Neural-network predictions

Task: estimate the ML-r²SCAN result for B2 NdTl.
Answer: lowest bulk plasmon energy 11.2 eV

Q: What does ML-r²SCAN give for orthorhombic La2CuZn5 in Cmcm?
A: The interband ε_2 at 3 eV is 9.5.

Q: What does ML-r²SCAN give for trigonal Sr2NiCu3Si2 in P3m1?
A: The plasmonic quality factor −ε_1/ε_2 at 633 nm is 0.41.

Task: estimate the ML-r²SCAN result for La6NiSn2 in Immm.
Answer: T_lum (film thickness 10 nm) 26.0 %

Task: estimate the ML-r2SCAN+U result for Cr2ReO6 in P42/mnm.
Answer: density 7.03 g/cc

Q: What does ML-r²SCAN give for tetragonal Ag2Mo5P2Pd5 in P4/mmm?
A: The imaginary relative permittivity (2nk) at 633 nm is 28.4.

Q: What does ML-r2SCAN+rVV10 give for orthorhombic BaBi2S4 in Cmcm?
A: The cohesive energy per atom with spin-orbit coupling (SOC) is 3.60 eV per atom.

Task: estimate the ML-r²SCAN result for Ni6PtGe in Pm-3.
Answer: cohesive energy per atom with spin-orbit coupling (SOC) 4.65 eV per atom